Surrogate-model predictions

| compound | system | functional | remark | 0/-1 charge-state transition energy above the VBM [eV] |
|---|---|---|---|---|
| c-BN | vacancy left by a missing N atom immediately neighbouring the Mo_B substitutional defect | ML-estimated HSE06 | shallow levels aren't counted | 4.33 |